Estimated by a model fitted to DFT

{"compound": "silicon", "system": "interstitial H next to interstitial Li", "method": "surrogate HSE06", "fixed-charge binding energy for H_i(+1) + Li_i(+1) → H_i–Li_i(+2) [eV]": -0.31}
{"compound": "2H-WSe2", "space_group": "P63/mmc", "system": "Ga on W's site next to Ta on W's site", "method": "ML-HSE06", "charge-conserving binding energy for Ga_W(-2) + Ta_W(-1) → Ga_W–Ta_W(-3) [eV]": -0.86}
{"compound": "zircon, ZrSiO4", "system": "Y substituting for Zr and substitutional Be on the Si site on neighbouring sites", "method": "surrogate HSE06", "complex binding energy with E_F at mid-gap [eV]": -0.66}
{"compound": "monoclinic HfO2", "system": "arsenic in place of one hafnium atom paired with a calcium atom occupying a hafnium site", "method": "ML-estimated HSE06", "pair binding energy at total charge +1 [eV]": 0.78}